ML estimates for known or invented materials:

compound, symmetry, system, functional, E_f (close antisite pair) [eV]
gold indium hafnium sulfide Au2In3HfS8, #53, "single In ↔ Hf site swap, charge: 0", ML-r²SCAN, -0.1
intermetallic TiNi9In2, #166, "single In ↔ Ti site swap, charge: 0", ML-r²SCAN, 0.4
intermetallic Hf5AlPb3, #193, "single Al ↔ Pb site swap, charge: 0", ML-r²SCAN, 0.6
ordered In0.25Al0.75Sb, #215, "single Al ↔ In site swap, charge: 0", ML-r²SCAN+rVV10, -0.1
ErMoO4F, #14, "single F ↔ Mo site swap, charge: 0", ML-r²SCAN, 8.3
Cs4Ga2Ag2Cl9F3, P21212, "Ag and Ga on each other's sites, charge: 0", ML-r²SCAN+rVV10, 1.6
strontium palladium oxide SrPdO2, #166, "single Sr ↔ Pd site swap, charge: 0", ML-r²SCAN+U, 3.1
intermetallic RhPb4, #152, "single Rh ↔ Pb site swap, charge: 0", ML-r²SCAN, 2.3
C9H20N2O4, #4, "single H ↔ N site swap, charge: 0", ML-r²SCAN, 0.9
Ba3SnN, P4/mmm, "Sn and N on each other's sites, charge: 0", ML-r²SCAN, 3.3
intermetallic NbCr5Mo4, #123, "single Nb ↔ Cr site swap, charge: 0", ML-r²SCAN, 0.0
protactinium zinc oxide PaZn6O6, #38, "single Zn ↔ O site swap, charge: 0", ML-r²SCAN, 3.0
intermetallic ZrRhV, #129, "single Rh ↔ V site swap, charge: 0", ML-r²SCAN, 0.9
calcium lanthanum arsenide Ca3LaAs3, #198, "single La ↔ Ca site swap, charge: 0", ML-r²SCAN+rVV10, 0.7
PbSi2O6, C2/m, "Pb and Si on each other's sites, charge: 0", ML-r²SCAN, 3.6
intermetallic NiPd2Cr, #225, "single Cr ↔ Ni site swap, charge: 0", ML-r²SCAN, 0.2
Sb4O6I, C2/m, "Sb and I on each other's sites, charge: 0", ML-r²SCAN, 3.2
magnesium metastannate (MgSnO3), #15, "single Sn ↔ Mg site swap, charge: 0", ML-r²SCAN, 1.1
strontium hafnate (SrHfO3), #1, "single Sr ↔ Hf site swap, charge: 0", ML-r²SCAN, 3.2
Hf4Mg12Zr3Zn2Pd6, #69, "single Hf ↔ Zr site swap, charge: 0", ML-r²SCAN, -0.1
intermetallic Mg6AuZn, #139, "single Zn ↔ Au site swap, charge: 0", ML-r²SCAN, 0.0
RbVBP2O8(OH), #14, "single Rb ↔ H site swap, charge: 0", ML-r²SCAN, 3.0
Sm6MnCu8Sn15Ru9, #217, "single Sn ↔ Ru site swap, charge: 0", ML-r²SCAN, 1.8
intermetallic Mg2Au3Al, #65, "single Mg ↔ Au site swap, charge: 0", ML-r²SCAN, 0.8
Sb2HgSiS4, #31, "single Sb ↔ Hg site swap, charge: 0", ML-r²SCAN, 1.0
molybdenum sulfide selenide (MoSeS), #160, "single S ↔ Se site swap, charge: 0", ML-r²SCAN+rVV10, -0.1
CuSiO3, P-1, "Cu and Si on each other's sites, charge: 0", ML-r²SCAN, 3.4
Bi6TeO12, #148, "single Bi ↔ Te site swap, charge: 0", ML-r²SCAN, 1.6
intermetallic Ni3PdPt2, #123, "single Pt ↔ Ni site swap, charge: 0", ML-r²SCAN, 0.2
barium manganese germanide BaMnGe3, #107, "single Ge ↔ Mn site swap, charge: 0", ML-r²SCAN, 1.2
Li2ZnSe3F3, P31, "Li and Zn on each other's sites, charge: 0", ML-r²SCAN, 0.4
intermetallic MgMn, #227, "single Mg ↔ Mn site swap, charge: 0", ML-r²SCAN, 0.6